Rough figures, taken from calculations and perturbed at random

IGZO (P2/m, monoclinic), defect pair of antisite Zn on the Ga sublattice and a W atom occupying an In lattice site, ordered mixed crystal by approximate HSE06 -> transition level above valence band (+1/0) 3.16 eV